Neural-network predictions for real and hypothetical materials (not calculations).

crystal; space group; system; theory; remark; result
Ia-3 Y2O3(110) on P4mm BaTiO3(110); -; -; ML-r2SCAN+rVV10 with HSE06 band edges; -; valence band discontinuity ΔE_v (positive if higher in the film) -0.16 eV
Ge/InP on In0.25Ga0.75As(001); -; -; ML-HSE06+SOC; this method failed a lab check; conduction band discontinuity ΔE_c (positive if higher in the second layer) 0.06 eV
Na(110) on B2O3(01−11) (trigonal boria structure); -; -; ML-r2SCAN+rVV10 with HSE06 band edges; -; Φ_Bn 1.56 eV
cubic niobium; Im-3m, cubic; dilute solid solution of sulfur; ML-r2SCAN meta-GGA; -; solution energy relative to the elemental solute -0.95 eV
a-Cu67Ni27P6 (at.%); -; -; ML-r2SCAN meta-GGA; "a learned potential made the glass; the modulus is about 15% above a fully relaxed glass's"; E 94 GPa
tetragonal Sc5Pd4Sn; P4/mmm, tetragonal; (110) surface plane; ML-r2SCAN meta-GGA; -; work function 3.68 eV
film of Cu(001) on MgO(110); -; -; ML-r2SCAN+rVV10 with HSE06 band edges; -; Φ_Bn 3.09 eV
trigonal NdSb3Te6; P3m1, trigonal; -; ML-r2SCAN meta-GGA; -; B_0 21.0 GPa
YFe2Br8; Cm; -; ML-r2SCAN+U+rVV10; -; electron band mass 21.9 mₑ
a-SiO2/a-HfO2 interface with Ga–Li oxide interlayer (cation ratio 50:50); -; -; ML-r2SCAN meta-GGA; "a learned potential made the glass; this method failed a lab check; the HfO2 is largely crystalline"; ΔVt -0.529 V
rhombohedral ZrSn3Se4S4; R-3m, rhombohedral; -; ML-r2SCAN+rVV10; -; predicted bandgap 0.67 eV
Sc3NbN4; R-3m; (10-17) surface; ML-RPBE; -; DFT-RPBE adsorption energy E_ads of H -0.35 eV
interface of NaSbO3 with KTa0.75Nb0.25O3 on SrTiO3(001); -; -; an ML model of a dielectric-dependent hybrid+SOC; this method failed a lab check; conduction band discontinuity ΔE_c (positive if higher in the second layer) 0.81 eV
Zr2Sc2Ni24B6As5; R3m; (11-20) surface; ML-r2SCAN meta-GGA; -; surface energy σ 1.92 J/m²
orthorhombic MoCuB2; Pnma, orthorhombic; (112) surface plane; ML-r2SCAN meta-GGA; -; work function 4.92 eV
crystalline Nb3AlN4 on amorphous HfO2; -; -; ML-r2SCAN meta-GGA; "a learned potential made the glass; this method failed a lab check"; metal gate effective work function 4.03 eV
amorphous SiO2/HfO2 with an oxide layer of 75% Ta and 25% Cs; -; -; ML-r2SCAN meta-GGA; "a learned potential made the glass; this method failed a lab check; the HfO2 is largely crystalline"; ΔVt -0.804 V
amorphous Si61La24Ti15 oxide; -; -; ML-r2SCAN+rVV10; a learned potential made the glass; E 72 GPa
VCrC; P21212; (001) surface; ML-r2SCAN meta-GGA; -; surface energy σ 2.93 J/m²
triclinic Mg20ZnSe21; P1, triclinic; -; ML-HSEsol; -; ΔH_f -1.38 eV atom⁻¹
AuIn2(111)/monolayer SnS2 contact; -; -; ML-r2SCAN+rVV10; -; W_ad (unrelaxed) 0.64 J/m²
Mg3Nb6O11(11-20) with a CaF2(110) overlayer; -; -; ML-r2SCAN+rVV10; this method failed a lab check; ideal work of separation 1.31 J/m²
tetragonal Y2Zn2CoNiAu2; I4/mmm, tetragonal; -; ML-r2SCAN meta-GGA; -; ΔH_f -0.46 eV atom⁻¹
melt-quenched amorphous Ga9As41Te50 (at.%); -; -; an ML model of a learned potential; -; mass density ρ_m 5.27 g/cm3
monoclinic C10H8N2S2; P21/c, monoclinic; -; ML-r2SCAN+rVV10; -; electron band mass 4.0 mₑ
rhombohedral ordered AuSn0.5Ge0.5; R-3m, rhombohedral; -; ML-r2SCAN meta-GGA; -; modulus of elasticity in shear 19.3 GPa
Ag2CdBe3Al2Te8; P1; -; ML-HSE06 with spin-orbit coupling where it matters, averaged at 300 K, over all directions; -; direction-averaged hole mass from HSE06 0.53 mₑ
P63/mmc WS2(0001) on R-3 MnTiO3(10-14); -; -; ML-r2SCAN+rVV10 with HSE06 band edges; -; valence band discontinuity ΔE_v (positive if higher in the film) 0.99 eV
monoclinic BaAl2O3; Cc, monoclinic; Si_O defect; ML-r2SCAN with HSE06 band edges; further charges may be stable; (+/0) level relative to the valence band maximum 0.69 eV
Pnma IrSi(101) on R-3m Bi4Te3(10-14); -; -; ML-r2SCAN+rVV10; this method failed a lab check; ideal work of separation 1.53 J/m²
interface between RhO2 and Ge(001); -; -; ML-r2SCAN with HSE06 band edges; this method failed a lab check; Φ_Bn 0.58 eV
monoclinic Li4GeRuO6; C2, monoclinic; neutral V_Ge defect, Ge-rich conditions; ML-r2SCAN meta-GGA; -; energy of formation 4.35 eV